Machine-learning estimates, not calculations

cubic diamond (C), O on a lattice site neighboring a C interstitial by ML-HSE06 hybrid DFT (remark: shallow levels aren't counted) => transition level ε(+1/0) measured from the VBM 1.33 eV
monoclinic HfO2 [P21/c], Lu on Hf's site next to interstitial N by estimated HSE06 hybrid DFT => E_bind (> 0 is attractive) for Lu(Hf)⁻¹ + N(i)⁺¹ ⇌ (Lu(Hf)-N(i))⁰ 0.55 eV
theta-Al2O3, substitutional F on the O site neighboring a Cu interstitial defect by ML-predicted HSE06 hybrid DFT => E_bind (> 0 is attractive) for Fermi energy at the conduction band edge 1.09 eV
zinc-blende ZnSe [F-43m, No. 216], substitutional Be on the Zn site neighboring substitutional Mn on the Zn site by ML-estimated HSE06 hybrid DFT => E_bind (> 0 is attractive) for Fermi energy at the conduction band edge 0.07 eV
4H-SiC, substitutional O on the C site neighboring substitutional W on the Si site by ML-estimated HSE06 hybrid DFT => E_bind (> 0 is attractive) for O(C)⁺¹ + W(Si)⁰ ⇌ (O(C)-W(Si))⁺¹ 1.69 eV
diamond cubic Si, C interstitial defect neighboring a Fe interstitial defect by surrogate HSE06 hybrid DFT => E_bind (> 0 is attractive) for C(i)⁰ + Fe(i)⁰ ⇌ (C(i)-Fe(i))⁰ 1.5 eV
monoclinic Ga2O3, substitutional Be on the Ga site neighboring substitutional Te on the O site by surrogate HSE06 hybrid DFT (remark: shallow levels aren't counted) => transition level ε(+1/-1) measured from the VBM 2.21 eV
cubic In2O3, substitutional Be on the In site neighboring substitutional Y on the In site by surrogate HSE06 hybrid DFT => E_bind (> 0 is attractive) for neutral defects 0.28 eV
AlAs [F-43m], N migration by the interstitial mechanism, zinc-blende, charge +1 by ML-predicted r2SCAN meta-GGA => migration barrier 1.71 eV
Y2O3 (yttrium oxide) [Ia-3, No. 206], Cu(i) migration, bixbyite, doubly positive by ML-predicted r2SCAN meta-GGA => migration barrier 1.07 eV
hafnon (HfSiO4), substitutional Sn on the Hf site neighboring a Si interstitial by ML-HSE06 hybrid DFT => E_bind (> 0 is attractive) for Fermi energy at mid-gap 1.78 eV
zinc-blende SiGe, substitutional Bi on the Si site neighboring a Si vacancy, ordered alloy phase by surrogate HSE06 hybrid DFT => E_bind (> 0 is attractive) for Bi(Si)⁺¹ + V(Si)⁻² ⇌ (Bi(Si)-V(Si))⁻¹ 1.05 eV